Surrogate-model predictions for real and hypothetical materials

ScHgS2 (Cm) by ML-r2SCAN shifted to the HSE06 gap → direct absorption onset at α = 10 μm⁻¹ 2.63 eV
CsKPbO₃ (Cmcm, no. 63) by ML-r2SCAN shifted to the HSE06 gap → direct absorption onset at α = 10 μm⁻¹ 3.52 eV
RbKZn2P2 (P-3m1) by ML-r2SCAN+rVV10 shifted to the HSE06 gap → direct absorption onset at α = 10 μm⁻¹ 2.49 eV
Sr₃Al₃N₅ (P1̄, no. 2) by ML-r2SCAN shifted to the HSE06 gap → direct absorption onset at α = 10 μm⁻¹ 4.36 eV
PaBr₃F (Cmcm, no. 63) by ML-r2SCAN+rVV10 shifted to the HSE06 gap → direct absorption onset at α = 10 μm⁻¹ 5.34 eV
C₂₃F₂₂O₅ (P1, no. 1) by ML-r2SCAN+rVV10 shifted to the HSE06 gap → direct absorption onset at α = 10 μm⁻¹ 3.86 eV
Rb₃Tl₃TiO₈ (R3̄m, no. 166) by ML-r2SCAN shifted to the HSE06 gap → direct absorption onset at α = 10 μm⁻¹ 3.63 eV
C₄Cu₃ScN₂O₄ (C2/c, no. 15) by ML-r2SCAN+rVV10 shifted to the HSE06 gap → direct absorption onset at α = 10 μm⁻¹ 2.98 eV
FeIn2Ga2O6N (P63mc) by ML-r2SCAN+U shifted to the HSE06 gap → direct absorption onset at α = 10 μm⁻¹ 3.62 eV
C₁₀H₄Cl₂N₂S (P1̄, no. 2) by ML-r2SCAN+rVV10 shifted to the HSE06 gap → direct absorption onset at α = 10 μm⁻¹ 2.75 eV
C₅H₅CuClN₃O (C2/c, no. 15) by ML-r2SCAN+rVV10 shifted to the HSE06 gap → direct absorption onset at α = 10 μm⁻¹ 2.27 eV
K₂Ce₂TeW₃O₁₆ (P4̄b2, no. 117) by ML-r2SCAN+U shifted to the HSE06 gap → direct absorption onset at α = 10 μm⁻¹ 3.55 eV
NaLuW2O8 (I-4) by ML-r2SCAN shifted to the HSE06 gap → direct absorption onset at α = 10 μm⁻¹ 5.72 eV
LaCr₃SbO₁₂ (I4̄m2, no. 119) by ML-r2SCAN shifted to the HSE06 gap → direct absorption onset at α = 10 μm⁻¹ 2.92 eV
TlAgUTe₃ (Cmcm, no. 63) by ML-r2SCAN shifted to the HSE06 gap → direct absorption onset at α = 10 μm⁻¹ 1.89 eV
Al2Se2BrCl (Cm) by ML-r2SCAN+rVV10 shifted to the HSE06 gap → direct absorption onset at α = 10 μm⁻¹ 5.24 eV
Ba2CeMnO6 (Pnma) by ML-r2SCAN shifted to the HSE06 gap → direct absorption onset at α = 10 μm⁻¹ 3.73 eV
Y(NH₃)₅(InH₄)₃ (P6₃, no. 173) by ML-r2SCAN+rVV10 shifted to the HSE06 gap → direct absorption onset at α = 10 μm⁻¹ 5.05 eV
Li₂AgPaCl₈ (P2₁, no. 4) by ML-r2SCAN+rVV10 shifted to the HSE06 gap → direct absorption onset at α = 10 μm⁻¹ 3.17 eV
BiNdO₃ (P2₁/c, no. 14) by ML-r2SCAN shifted to the HSE06 gap+SOC → direct absorption onset at α = 10 μm⁻¹ 3.87 eV
orthorhombic GdMn₂O₅ by ML-r2SCAN+U shifted to the HSE06 gap → direct absorption onset at α = 10 μm⁻¹ 3.74 eV
K4Pb9 (P21/m) by ML-r2SCAN shifted to the HSE06 gap → direct absorption onset at α = 10 μm⁻¹ 1.14 eV
CsZnVF₆ (P31m, no. 157) by ML-r2SCAN+U shifted to the HSE06 gap → direct absorption onset at α = 10 μm⁻¹ 7.57 eV
Ba5Ga2Si2Se11 (Cmce) by ML-r2SCAN+rVV10 shifted to the HSE06 gap → direct absorption onset at α = 10 μm⁻¹ 3.37 eV
Si₁₀H₇F₂N₃O (P1̄, no. 2) by ML-r2SCAN+rVV10 shifted to the HSE06 gap → direct absorption onset at α = 10 μm⁻¹ 3.31 eV
ordered Rb₀.₂₅Na₀.₇₅BeF₃ (P3, no. 143) by ML-r2SCAN shifted to the HSE06 gap → direct absorption onset at α = 10 μm⁻¹ 10.45 eV
Rb₂ZnHf₂O₆ (C222₁, no. 20) by ML-r2SCAN shifted to the HSE06 gap → direct absorption onset at α = 10 μm⁻¹ 6.34 eV
KNaUBr₆ (P3̄1c, no. 163) by ML-r2SCAN+U+rVV10 shifted to the HSE06 gap → direct absorption onset at α = 10 μm⁻¹ 4.56 eV
FeInScO₄ (Imma, no. 74) by ML-r2SCAN+U shifted to the HSE06 gap → direct absorption onset at α = 10 μm⁻¹ 4.66 eV
Li3DyBr6 (C2) by ML-r2SCAN+rVV10 shifted to the HSE06 gap → direct absorption onset at α = 10 μm⁻¹ 5.87 eV
ZnCaFeF₇ (P2₁/c, no. 14) by ML-r2SCAN+U shifted to the HSE06 gap → direct absorption onset at α = 10 μm⁻¹ 5.97 eV
NaInAs2O7 (C2) by ML-r2SCAN+U shifted to the HSE06 gap → direct absorption onset at α = 10 μm⁻¹ 5.80 eV